Estimates for ideal, clean interfaces

With ML-r2SCAN+rVV10, we obtain for cubic KBr(110) on top of rhombohedral RbLaO2(10-14) an interface separation energy of 0.3 J/m2.
Calculations on Ca(001) on Ta-ended Ta2N(10−11) (ε-Fe2N structure) with ML-r2SCAN+rVV10 (remark: this method has passed no lab check, and failed one on pairs that react) yield a work of interfacial separation per unit area of 2.5 J/m2.
Calculations on tetragonal InGaSb2(001) [zincblende (100)] on top of chalcopyrite CuAlTe2(001) with ML-r2SCAN+rVV10 yield an interface separation energy of 1.1 J/m2.
With ML-r2SCAN+rVV10, we obtain for tetragonal CoPt(100) on top of orthorhombic AuSn4(001) an interface separation energy of 3.1 J/m2.
With ML-r2SCAN+rVV10, we obtain for cubic AuZn(110) on top of cubic FeSi(110) (remark: this method failed a lab check: work of separation) an interface separation energy of 2.8 J/m2.
With ML-r2SCAN+rVV10, we obtain for Pm-3m PrCd(110) on Im-3m Na(100) an interface separation energy of 0.8 J/m2.
Calculations on tetragonal CoPt(100) on top of pyrochlore Ca2Nb2O7(110) with ML-r2SCAN+rVV10 (remark: this method failed a lab check: work of separation) yield an interface separation energy of 1.3 J/m2.
With ML-r2SCAN+rVV10, we obtain for cubic YP(100) on top of orthorhombic Ir3Si4(100) an interface separation energy of 1.5 J/m2.
With ML-r2SCAN+rVV10, we obtain for cubic Y2O3(110) on top of cubic LaAlO3(110) an interface separation energy of 1.7 J/m2.
With ML-r2SCAN+rVV10, we obtain for trigonal TiTe2(0001) on top of cubic C(111) (remark: this method failed a lab check: work of separation) an interface separation energy of 1.3 J/m2.
Calculations on hexagonal Ho(10-10) on top of rhombohedral ScCl3(0001) with ML-r2SCAN+rVV10 (remark: this method failed a lab check: work of separation) yield an interface separation energy of 0.6 J/m2.
With ML-r2SCAN+rVV10, we obtain for L12 VRh3(111) on top of palmierite-type Ba3P2O8(0001) (remark: this method failed a lab check: work of separation) an interface separation energy of 0.9 J/m2.